Estimates, from a fitted model

For each compound: ML-estimated enthalpy of formation from the elements [eV atom⁻¹]; ML-estimated Young's modulus E [gigapascals]; ML-estimated melting point T_m [kelvin]; ML-estimated volume per atom [Å³]
CaNbN2 -1.6, 350, 2600, 12.03
CrCl<sub>5</sub> -0.78, 13, 330, 26.0
Pb1.86As0.14La -0.70, 61, 1300, 30.2
V0.9Ru0.1O2 -2.3, 160, 1600, 11.14
(NF<sub>4</sub>)<sub>2</sub>SnCl<sub>6</sub> (Fm-3m) -0.76, 11, 240, 20.2
MgH<sub>8</sub>SF<sub>8</sub> -1.8, 25, 340, 10.14
Al<sub>3</sub>Ge<sub>6</sub>N<sub>11</sub> -0.65, 270, 1900, 11.68
AgGeON -0.56, 80, 1200, 14.27
SbCu3I9 -0.28, 20, 580, 35.4
Na2Sr2Ho4CO11 -3.2, 130, 1900, 13.64
Ge<sub>0.41</sub>Pb<sub>0.59</sub>O<sub>2</sub> -1.3, 180, 1300, 11.95
Rb2CuF4 -2.6, 43, 920, 17.23
Mo<sub>0.95</sub>Pt<sub>1.05</sub> -0.31, 390, 2200, 15.03
NiTa<sub>2</sub>Te<sub>6</sub> -0.37, 48, 1400, 26.0
Co<sub>0.05</sub>W<sub>1.95</sub>C -0.05, 430, 2800, 12.11
Mo<sub>23</sub>N<sub>6</sub> -0.14, 240, 2000, 13.17
Pt<sub>4</sub>W -0.22, 290, 2000, 14.97
Y4Hf3Sb4O22 -3.0, 200, 2300, 12.64
Lu<sub>3</sub>Y<sub>5</sub>Te<sub>12</sub> -1.6, 58, 1700, 31.9
SbHO<sub>3</sub> -1.4, 160, 1200, 10.26
hafnium tribromide -1.6, 26, 870, 30.9
Na<sub>2</sub>Cd<sub>3</sub>Cl<sub>8</sub> -1.6, 24, 730, 25.0
Ti<sub>3</sub>Ge<sub>2</sub> -0.73, 220, 2200, 16.17
BrB<sub>2</sub> -0.35, 61, 1100, 16.00